Machine-learning estimates, not calculations

Calculations on a film of Pm-3m ZrRh3(111) on C2/m NiPS3(001) with ML-r2SCAN+rVV10 (remark: this method failed a lab check: work of separation) yield a work per unit area to separate the interface into two free surfaces of 1.82 J/m2.

Calculations on a TiN(001)/Al2O3(100) (β-gallia type) stack with ML-r2SCAN+rVV10 (remark: this method failed a lab check: a work of adhesion's change between two substrates) yield a reversible work per unit area to separate the interface into two free surfaces of 0.61 J/m2.

With ML-r2SCAN+rVV10, we obtain for Al(111) on CaMoO4(001) (scheelite structure) (remark: this method failed a lab check: a work of adhesion's change between two substrates) a reversible work per unit area to separate the interface into two free surfaces of 0.8 J/m2.

With ML-r2SCAN+rVV10, we obtain for P4/mcc NbTe4(100) on Pm-3m MgAg(100) a work per unit area to separate the interface into two free surfaces of 1.6 J/m2.